Predictions of a model fitted to DFT for known or invented materials.

* AcTe₂Se (2L): ML-r²SCAN+rVV10 (remark: this method failed a lab check) interlayer separation energy 0.361 J/m^2
* HfTiTe₄ (2L): ML-r²SCAN+rVV10 (remark: this method failed a lab check) interlayer separation energy 0.338 J/m^2
* Bi₄Te₃S₃ (2L): ML-r²SCAN+rVV10 (remark: this method failed a lab check) interlayer separation energy 0.283 J/m^2
* bilayer Pb3Bi2Se6: ML-r²SCAN+rVV10 (remark: this method failed a lab check) interlayer separation energy 0.307 J/m^2
* bilayer Ti5P2Te4: ML-r²SCAN+rVV10 (remark: this method failed a lab check) interlayer separation energy 0.379 J/m^2
* NbNi₂Te₃ (2L): ML-r²SCAN+rVV10 (remark: this method failed a lab check) interlayer separation energy 0.357 J/m^2
* InHI (2L): ML-r²SCAN+rVV10 (remark: this method failed a lab check) interlayer separation energy 0.190 J/m^2
* bilayer Ni2In2S5: ML-r²SCAN+rVV10 (remark: this method failed a lab check) interlayer separation energy 0.398 J/m^2
* CrSeTe₃ (2L): ML-r²SCAN+rVV10 (remark: this method failed a lab check) interlayer separation energy 0.351 J/m^2
* HfTe₂ (2L): ML-r²SCAN+rVV10 (remark: this method failed a lab check) interlayer separation energy 0.310 J/m^2
* Nb₃IrTe₆ (2L): ML-r²SCAN+rVV10 (remark: this method failed a lab check) interlayer separation energy 0.389 J/m^2
* CoGa₂Te₄ (2L): ML-r²SCAN+rVV10 (remark: this method failed a lab check) interlayer separation energy 0.276 J/m^2
* Na₂Pt(OH)₆ (2L): ML-r²SCAN+rVV10 (remark: this method failed a lab check) interlayer separation energy 0.620 J/m^2
* Ti₂AsTe₂ (2L): ML-r²SCAN+rVV10 (remark: this method failed a lab check) interlayer separation energy 0.371 J/m^2
* V₂PdSe₆ (2L): ML-r²SCAN+rVV10 (remark: this method failed a lab check) interlayer separation energy 0.378 J/m^2
* NbMnTe₃ (2L): ML-r²SCAN+rVV10 (remark: this method failed a lab check) interlayer separation energy 0.341 J/m^2
* bilayer CuI2: ML-r²SCAN+rVV10 (remark: this method failed a lab check) interlayer separation energy 0.241 J/m^2
* Nb₂PdTe₆ (2L): ML-r²SCAN+rVV10 (remark: this method failed a lab check) interlayer separation energy 0.360 J/m^2
* Li₂Pt(OH)₆ (2L): ML-r²SCAN+rVV10 (remark: this method failed a lab check) interlayer separation energy 0.720 J/m^2
* bilayer ZrTe5: ML-r²SCAN+rVV10 (remark: this method failed a lab check) interlayer separation energy 0.270 J/m^2
* Nb₂PdO₆ (2L): ML-r²SCAN+rVV10 (remark: this method failed a lab check) interlayer separation energy 0.458 J/m^2
* CrTeCo (2L): ML-r²SCAN+rVV10 (remark: this method failed a lab check) interlayer separation energy 0.425 J/m^2
* bilayer ZnAl2S4: ML-r²SCAN+rVV10 (remark: this method failed a lab check) interlayer separation energy 0.449 J/m^2